TlAgBaCl6 [P312] by ML-r²SCAN -> r2SCAN gap without the coupling 1.51 eV